Machine-learning estimates, not calculations

surrogate r2SCAN run on Ga2O3, interstitial Ar in charge state +2, β-phase finished: migration barrier = 0.87 eV
surrogate r2SCAN run on ZnS (F-43m), mobile interstitial Si carrying total charge 0, zinc-blende finished: rate-limiting migration barrier = 0.82 eV
ML-HSE06 run on monoclinic ZrO2 (P21/c), P at an O site beside an In atom occupying a Zr site (remark: shallow levels aren't counted) finished: transition level above valence band (+6/+4) = 1.46 eV
ML-HSE06 run on β-Si3N4, Si monovacancy immediately neighbouring an extra Fe atom between lattice sites finished: energy released by the reaction v_Si(-4) + Fe_i(0) → v_Si–Fe_i(-4) = 2.04 eV
ML-estimated HSE06 run on 4H-SiC, interstitial Na atom immediately neighbouring substitutional Sc on the Si site finished: binding energy, neutral complex from neutral partners = 3.47 eV
ML-estimated HSE06 run on monoclinic HfO2, S on O's site next to Y on Hf's site finished: fixed-charge binding energy (q = +5) = 1.65 eV
surrogate HSE06 run on InGaZnO4 (P2/m), complex of an Al_In substitution and F in place of one O atom, an ordered alloy finished: binding energy associated with Al_In(0) + F_O(+1) → Al_In–F_O(+1) = 0.2 eV
ML-predicted HSE06 run on theta-Al2O3, nearest-neighbour configuration of F occupying one O site and the C-on-Al substitution (remark: shallow levels aren't counted) finished: transition level for 0/-2 relative to the VBM = 5.38 eV
surrogate HSE06 run on wurtzite ZnO, one Ti atom in place of a host Zn atom as a nearest neighbour of P occupying one Zn site finished: binding energy of the neutral pair = -0.21 eV
surrogate HSE06 run on hexagonal BN, nearest-neighbour pair of Br occupying one N site and Ba on the B sublattice (remark: shallow levels aren't counted) finished: +2/+1 thermodynamic level (from VBM) = 0.62 eV
ML-estimated HSE06 run on zinc-blende GaP (F-43m), one Mg atom in place of a host Ga atom directly beside interstitial Li finished: stabilization energy of the pair in Mg_Ga(-1) + Li_i(+1) → Mg_Ga–Li_i(0) = 0.47 eV
ML-estimated HSE06 run on wurtzite AlN, Nb on Al's site next to interstitial Li (remark: shallow levels aren't counted) finished: transition level above valence band (+3/+2) = 2.38 eV
ML-estimated HSE06 run on zircon-type HfSiO4, interstitial Hf beside substitutional Mo on the Si sublattice finished: binding energy of the pair in charge state -3 = 2.1 eV
ML-predicted HSE06 run on diamond cubic Si, Cu at an interstitial site adjacent to a single Pd atom replacing Si finished: energy released by the reaction Pd_Si(-1) + Cu_i(0) → Pd_Si–Cu_i(-1) = 1.05 eV
ML-predicted HSE06 run on rhombohedral LaAlO3, Re substituting for Al in the first coordination shell of Na at an interstitial site finished: binding energy (positive if they attract) (Re_Al(0) + Na_i(+1) → Re_Al–Na_i(+1)) = 0.19 eV
surrogate HSE06 run on CaF2 (Fm-3m), Sr on Ca's site next to interstitial Cr (remark: shallow levels aren't counted) finished: CBM-referenced depth of ε(+3/+2) = 7.37 eV
estimated HSE06 run on zinc-blende SiGe, Mg on the Si sublattice next to Ni substituting for Si, an ordered alloy (remark: shallow levels aren't counted) finished: depth of the -1/-2 level below the CBM = 0.47 eV
estimated r2SCAN run on SnO (P4/nmm), Be on interstitial sites carrying total charge +2, tetragonal finished: migration barrier = 0.76 eV
ML-HSE06 run on C (Fd-3m), Mo on C's site next to O on C's site finished: binding energy (positive if they attract) (between neutral defects) = 5.38 eV
ML-predicted HSE06 run on MgO (Fm-3m), P_O with a neighbouring V_O [-1], rock-salt finished: migration barrier = 4.99 eV
estimated HSE06 run on bixbyite In2O3, complex of an indium vacancy and a C_i interstitial finished: fixed-charge binding energy for v_In(-1) + C_i(+2) → v_In–C_i(+1) = 5.41 eV
estimated HSE06 run on wurtzite GaN, C interstitial in the first coordination shell of a vacancy left by a missing N atom (remark: shallow levels aren't counted) finished: +1/0 ionization level above the VBM = 2.32 eV
ML-HSE06 run on germanium, F_Ge-Si_Ge complex finished: complex binding energy with E_F at the conduction band's bottom = 0.44 eV
ML-predicted r2SCAN run on bixbyite Sc2O3, F on interstitial sites carrying total charge -1 finished: diffusion barrier = 1.68 eV
ML-HSE06 run on hexagonal La2O3, extra H atom between lattice sites adjacent to substitutional Mo on the La site finished: binding energy (positive if they attract) (between neutral defects) = 2.82 eV
ML-estimated HSE06 run on anatase TiO2, Ca on Ti's site next to Li on Ti's site finished: binding energy for Ca_Ti(-2) + Li_Ti(-3) → Ca_Ti–Li_Ti(-5) = -0.54 eV
ML-HSE06 run on cubic BAs, complex of S substituting for As and substitutional Cl on the As site at nearest-neighbour separation (remark: shallow levels aren't counted) finished: ε(+3/+2) measured down from the conduction band edge = 1.75 eV
ML-HSE06 run on zinc-blende GaAs (F-43m), Zn occupying one Ga site immediately neighbouring the Ba-on-Ga substitution finished: charge-conserving binding energy for Ba_Ga(0) + Zn_Ga(-1) → Ba_Ga–Zn_Ga(-1) = 0.2 eV
ML-estimated r2SCAN run on HfZrO4, +1 state of Cu in interstitial configuration, ordered ferroelectric finished: activation energy for migration = 1.14 eV
surrogate HSE06 run on In0.5Ga0.5As, with In and Ga in alternate (001) planes (the real alloy is mostly random), nearest-neighbour pair of one Sc atom in place of a host Ga atom and Si at a site normally held by In finished: energy gain upon Sc_Ga(0) + Si_In(+1) → Sc_Ga–Si_In(+1) = 0.08 eV
estimated HSE06 run on CdTe, He in interstitial configuration carrying total charge 0, zinc-blende finished: kinetic barrier to long-range diffusion = 0.54 eV
ML-estimated r2SCAN run on Mo, C on the Mo site paired with a Mo vacancy, bcc finished: activation energy for migration = 1.52 eV